At the ML-DFT-r2SCAN level, Zr₃Ir in contact with AlGaSb₂ (001) shows an interface energy of -0.02 J/m^2.

According to ML-r2SCAN+rVV10, AgSi₂N₂H₄S [P1̄, #2] (remark: without LO-TO splitting) has a highest optical phonon frequency at Γ of 3612 1/cm.